ML-r2SCAN+U predicts that Ti3V5Ca7SrO23 (P1, triclinic) has a shear modulus of elasticity of 101 GPa.
ML-r2SCAN predicts that Pd2Mg3Si4 (C2/m, monoclinic) has a ΔHf of -0.33 eV atom⁻¹.